Surrogate-model predictions

Q: What does ML-estimated HSE06 give for a single Al atom replacing Hf directly beside one As atom in place of a host Hf atom in m-HfO2 (remark: shallow levels aren't counted)?
A: The CBM-referenced depth of ε(0/-2) is 2.2 eV.

Task: estimate the estimated HSE06 result for the nearest-neighbour configuration of Al substituting for B and Hf at a site normally held by B in h-BN in P63/mmc (remark: shallow levels aren't counted).
Answer: distance of the 0/-1 level below the conduction band 1.45 eV